Estimates from a network trained on simulations for known or invented materials

Rb<sub>2</sub>CdAs<sub>2</sub>O<sub>7</sub> (P2<sub>1</sub>/c), neutral Rb monovacancy, Rb-rich / ML-r2SCAN / E<sub>form</sub>: 5.50 eV
interface of In<sub>x</sub>Ga<sub>1−x</sub>As (x = 0.1875) with AlAs (substrate: GaAs(110)) / ML-HSE06 + spin-orbit coupling (remark: this method failed a lab check) / conduction band offset ΔE<sub>c</sub> (positive if lower in In<sub>0.1875</sub>Ga<sub>0.8125</sub>As): 0.24 eV
LiPtIn<sub>4</sub> (I4/mcm) / ML-r²SCAN+rVV10 / bulk modulus: 71 GPa
C2/m Al2O3(100) on F-43m BP(100), fit 2 / ML-r²SCAN+rVV10 with HSE06 band edges / valence band offset ΔE<sub>v</sub> (positive if lower in BP): -3.35 eV